Properties predicted by machine learning for materials that may not exist

With ML-r2SCAN, we obtain for Er4Mg2Bi3Pd3 (space group No. 123) a width of the photon-energy range with hyperbolic dispersion of 0.000 eV.